{"formula": "β-Ga2O3/β-Ga0.75Al1.25O3 grown on β-Al0.75Ga1.25O3(001)", "xc": "an ML model of a dielectric-dependent hybrid with spin–orbit coupling", "remark": "this method failed a lab check", "E_v(β-Ga2O3) - E_v(β-Al1.25Ga0.75O3) [eV]": 0.20}
{"formula": "Ba2Sr2SnO", "sg": "P3m1", "xc": "ML-r2SCAN", "plasma frequency ω_p [eV]": 0.98}
{"formula": "Y2O2S", "sg": "P-3m1", "case": "Zr on Y's site", "xc": "ML-HSE06", "remark": "further charges may be stable", "acceptor ionization energy (0/-) [eV]": 3.96}
{"formula": "Pd/CdZnTe2(110) Schottky contact", "xc": "ML-r2SCAN", "interface energy [J m⁻²]": -0.13}
{"formula": "Na2Lu(CO3)2F (1 0 0) surface", "sg": "C2/c", "case": "from the bulk band edges", "xc": "ML-r2SCAN", "IP [eV]": 6.38}
{"formula": "TlBiIn2Br6", "sg": "P21/c", "xc": "ML-HSE06", "predicted band gap [eV]": 2.58}
{"formula": "Ac2Ca5Zn5", "sg": "Pmmm", "xc": "ML-r2SCAN", "plasma frequency ω_p [eV]": 3.25}
{"formula": "Sc2Si2O7 (1 2 -1) surface", "sg": "P21/m", "case": "from the bulk band edges", "xc": "ML-HSE06", "IP [eV]": 8.89}
{"formula": "SrCa4P8", "sg": "C2/m", "case": "Se(P), in the growth that favours it most", "xc": "ML-r2SCAN with HSE06 band edges", "remark": "further charges may be stable", "defect formation energy E^f for a mid-gap Fermi level [eV]": 1.24}
{"formula": "Zr3N4", "sg": "R-3m", "xc": "ML-HSE06", "predicted band gap [eV]": 1.89}
{"formula": "YTcF6", "sg": "Fmmm", "xc": "ML-r2SCAN+U", "hole effective mass [m_0]": 8.7}
{"formula": "Zr5Ge3Te", "sg": "Cmcm", "xc": "ML-r2SCAN", "G [GPa]": 70}
{"formula": "Cs2Hf(BO3)2", "sg": "R-3m", "xc": "ML-r2SCAN", "average lattice thermal conductivity κ_L at 300 K without isotope scattering (Boltzmann transport equation, r2SCAN) [W/m·K]": 2.51}
{"formula": "Ca2Mo3O8", "sg": "P63mc", "case": "V(Mo)", "xc": "ML-HSE06", "remark": "further charges may be stable", "acceptor ionization energy (0/-) [eV]": 1.71}
{"formula": "non-crystalline Fe41Co38Hf21", "xc": "ML-r2SCAN", "remark": "a learned potential made the glass", "ΔE_form [eV per atom]": -0.04}
{"formula": "PtY2Ga6", "sg": "P6/mmm", "xc": "ML-r2SCAN", "G [GPa]": 52}
{"formula": "Ba2GaSbS5", "sg": "Pnma", "case": "at 300 K", "xc": "ML-r2SCAN+rVV10", "κ_L (isotopically pure) [W/m·K]": 1.49}
{"formula": "BaAl6Zn4Cu9W", "sg": "I4/mcm", "xc": "ML-r2SCAN", "formation energy from the elements [eV per atom]": -0.17}
{"formula": "Nd2CoPtO6", "sg": "P21/c", "xc": "ML-r2SCAN+U", "remark": "without LO-TO splitting", "top zone-centre optical mode [cm^-1]": 627}
{"formula": "Sr4B3 (2 1 1) surface", "sg": "I-43d", "xc": "ML-r2SCAN", "surface energy γ [J m⁻²]": 0.41}
{"formula": "Hg0.375Cd0.625S0.5625Te0.4375/Hg0.4375Mg0.5625S0.1875Se0.8125 grown on InP(001)", "xc": "ML-HSE06 with spin–orbit coupling", "remark": "this method failed a lab check", "E_c(Hg0.4375Mg0.5625S0.1875Se0.8125) - E_c(Hg0.375Cd0.625S0.5625Te0.4375) [eV]": 0.27}
{"formula": "ScAl3(111) [Pm-3m] on Cu2ZnSnS4(100) [I-4]", "xc": "ML-r2SCAN+rVV10", "remark": "this method failed a lab check", "ideal work of separation (W_sep) [J m⁻²]": 1.59}
{"formula": "glassy Ga0.72Hf0.19La0.09O0.64N0.64", "xc": "ML-r2SCAN+rVV10", "remark": "a learned potential made the glass", "ΔE_form [eV per atom]": -1.69}
{"formula": "AlSb/In0.6875Al0.25Ga0.0625As grown on GaAs(110)", "xc": "ML-HSE06 with spin–orbit coupling", "remark": "this method failed a lab check", "E_v(AlSb) - E_v(In0.6875Al0.25Ga0.0625As) [eV]": 0.60}
{"formula": "Pd(001)/TiSi2(001) (C49 structure) interface", "xc": "ML-r2SCAN+rVV10", "remark": "this method failed a lab check", "separation work [J m⁻²]": 4.74}
{"formula": "BaSrZnMoO6", "sg": "F-43m", "xc": "ML-r2SCAN", "hole effective mass [m_0]": 1.71}
{"formula": "1L-Sb2Te3/IrTe2", "xc": "ML-r2SCAN+rVV10", "W_ad (unrelaxed) [J m⁻²]": 0.34}
{"formula": "Ti5Fe2Bi5Ir3", "sg": "C2", "case": "H(i)", "xc": "an ML model of the study of a defect (r2SCAN+rVV10, against HSE06's band edges)", "remark": "further charges may be stable", "defect formation energy E_f (E_F at midgap, most favorable chemical potentials) [eV]": 1.06}
{"formula": "MgSn3Te4", "sg": "P4/mmm", "xc": "ML-r2SCAN+rVV10", "predicted band gap [eV]": 0.00}
{"formula": "Y2Nb4Si11C2N", "sg": "Imm2", "xc": "ML-r2SCAN", "formation energy from the elements [eV per atom]": -0.53}
{"formula": "glassy Ta0.52Sr0.26Mg0.22O1.53N0.17", "xc": "ML-r2SCAN", "remark": "a learned potential made the glass", "predicted electronic gap counting tail states [eV]": 3.44}
{"formula": "FeRh12Al3", "sg": "P4/mmm", "xc": "ML-r2SCAN", "G [GPa]": 108}